- NaMgZn2(BO3)2F [P-31c]: ML-r2SCAN shifted to the HSE06 gap direct absorption coefficient at 589 nm 0.0 per μm
- TlTbS2 [P63/mmc, No. 194]: ML-r2SCAN+rVV10 shifted to the HSE06 gap direct absorption coefficient at 589 nm 0.0 per μm
- WSi2O8 [Cm, No. 8]: ML-r2SCAN shifted to the HSE06 gap direct absorption coefficient at 589 nm 0.0 per μm
- CsPN2 [C2/c, No. 15]: ML-r2SCAN shifted to the HSE06 gap direct absorption coefficient at 589 nm 0.0 per μm
- KCuO2 [I41/amd]: ML-r2SCAN+U shifted to the HSE06 gap direct absorption coefficient at 589 nm 0.0 per μm
- Ac(OH)2Br [P21/m, No. 11]: ML-r2SCAN shifted to the HSE06 gap direct absorption coefficient at 589 nm 0.0 per μm
- C14H13AgCl2O10 [P-1]: ML-r2SCAN+rVV10 shifted to the HSE06 gap direct absorption coefficient at 589 nm 0.0 per μm
- RaIn2Se4 [I422]: ML-r2SCAN+rVV10 shifted to the HSE06 gap direct absorption coefficient at 589 nm 0.0 per μm
- RbGeBr5 [P4/mmm, No. 123]: ML-r2SCAN shifted to the HSE06 gap direct absorption coefficient at 589 nm 0.1 per μm
- TaTl2PS2I8 [P1, No. 1]: ML-r2SCAN+rVV10 shifted to the HSE06 gap direct absorption coefficient at 589 nm 1.2 per μm
- Y3CuO2S3 [Pnma]: ML-r2SCAN shifted to the HSE06 gap direct absorption coefficient at 589 nm 0.0 per μm
- RbBeHF2 [P4/mmm, No. 123]: ML-r2SCAN shifted to the HSE06 gap direct absorption coefficient at 589 nm 0.0 per μm